* HfO2(101) (tetragonal zirconia structure) covered by TiN(001): ML-r2SCAN+rVV10 (remark: this method failed a lab check) adhesion work (no more than twice the surface energy of the metal) 1.29 J/m²
* Al(111) on BiOCl(001) (matlockite structure): ML-r2SCAN+rVV10 (remark: this method failed a lab check) adhesion work (no more than twice the surface energy of the metal) 0.300 J/m²
* ZrO2(−111) (baddeleyite structure) covered by W(110): ML-r2SCAN+rVV10 (remark: this method failed a lab check) adhesion work (no more than twice the surface energy of the metal) 1.89 J/m²
* LaAlO3(10−14) (rhombohedral perovskite type) covered by Sn(100): ML-r2SCAN+rVV10 (remark: this method failed a lab check) adhesion work (no more than twice the surface energy of the metal) 0.75 J/m²
* ZrN(110) (rock salt type) covered by NiAl(110): ML-r2SCAN+rVV10 (remark: this method failed a lab check) adhesion work (no more than twice the surface energy of the metal) 2.92 J/m²
* SiC(10−10) (4H structure) covered by In(101): ML-r2SCAN+rVV10 (remark: this method failed a lab check) adhesion work (no more than twice the surface energy of the metal) 1.02 J/m²
* Sc-terminated ScB2(0001) (aluminium diboride type) covered by Al(001): ML-r2SCAN+rVV10 (remark: this method failed a lab check) adhesion work (no more than twice the surface energy of the metal) 2.49 J/m²
* LiYF4(101) (scheelite type) covered by Al3Sc(111): ML-r2SCAN+rVV10 (remark: this method failed a lab check) adhesion work (no more than twice the surface energy of the metal) 0.50 J/m²
* Hf-terminated SrHfO3(010) (orthorhombic perovskite type) covered by Sc(0001): ML-r2SCAN+rVV10 (remark: this method failed a lab check) adhesion work (no more than twice the surface energy of the metal) 2.18 J/m²
* Ga(010) on Na2O(111) (antifluorite structure): ML-r2SCAN+rVV10 (remark: this method failed a lab check) adhesion work (no more than twice the surface energy of the metal) 0.414 J/m²
* Na(110) on LiF(110) (rock salt structure): ML-r2SCAN+rVV10 (remark: this method failed a lab check) adhesion work (no more than twice the surface energy of the metal) 0.317 J/m²
* ZrO2(210) (polar orthorhombic hafnia structure) covered by Os(0001): ML-r2SCAN+rVV10 (remark: this method failed a lab check) adhesion work (no more than twice the surface energy of the metal) 1.53 J/m²